Properties predicted by machine learning for known or invented materials:

Calculations on Ba2SrSeO6 in R-3 with ML-r2SCANh yield an optical permittivity ε_opt of 3.59.
With ML-hybrid DFT (HSE06), we obtain for Ta₂Pt₃S₈ in Pbam an optical permittivity ε_opt of 9.8.
With ML-DFT (r2SCAN), we obtain for NaKTa₂O₆ in R3m a r2SCAN high-frequency relative permittivity of 4.75.
Calculations on Ga3SbAs2 in Cmc21 with ML-r2SCAN and r2SCAN+rVV10 yield an optical permittivity ε_opt of 12.6.